Predictions of a model fitted to DFT

## monoclinic KRbNb$_{2}$Ge$_{2}$O$_{10}$ [P2$_{1}$/c]
ML-r2SCAN meta-GGA results
remark: without LO-TO splitting
highest Γ-point phonon frequency: 970 cm-1

## cubic Cs$_{2}$TlSb [Fm$\bar{3}$m]
ML-r2SCAN+rVV10 results
remark: without LO-TO splitting
highest Γ-point phonon frequency: 114 cm-1

## tetragonal MgFe$_{2}$(SO$_{4}$)$_{2}$H$_{2}$ [P$\bar{4}$m2]
ML-r2SCAN+U results
remark: without LO-TO splitting
highest Γ-point phonon frequency: 3480 cm-1

## orthorhombic HoInO$_{3}$ [Pnma]
ML-r2SCAN meta-GGA results
remark: without LO-TO splitting
highest Γ-point phonon frequency: 638 cm-1

## tetragonal ordered Ba$_{0.8}$Ca$_{0.2}$F$_{2}$ [I4/m]
ML-r2SCAN meta-GGA results
remark: without LO-TO splitting
highest Γ-point phonon frequency: 327 cm-1

## orthorhombic Zr$_{2}$(CN$_{2}$)F$_{6}$ [I222]
ML-r2SCANh results
remark: without LO-TO splitting
highest Γ-point phonon frequency: 2219 cm-1

## monoclinic TiP$_{2}$O$_{7}$ (titanium diphosphate) [P2$_{1}$/c]
ML-r2SCAN meta-GGA results
remark: without LO-TO splitting
highest Γ-point phonon frequency: 1287 cm-1

## Ra2P2O7 [Pnma]
ML-r2SCAN meta-GGA results
remark: without LO-TO splitting
highest Γ-point phonon frequency: 1172 cm-1

## YWRu4 [C2]
ML-r2SCAN+U results
remark: without LO-TO splitting
highest Γ-point phonon frequency: 303 cm-1

## rhombohedral FeLaO$_{3}$ [R$\bar{3}$c]
ML-r2SCAN+U results
remark: without LO-TO splitting
highest Γ-point phonon frequency: 679 cm-1

## monoclinic ordered Hg$_{0.5}$Zn$_{0.5}$S [Cm]
ML-r2SCAN meta-GGA results
remark: without LO-TO splitting
highest Γ-point phonon frequency: 315 cm-1

## tetragonal Ag$_{2}$InAlSe$_{4}$ [I$\bar{4}$]
ML-r2SCANh results
remark: without LO-TO splitting
highest Γ-point phonon frequency: 353 cm-1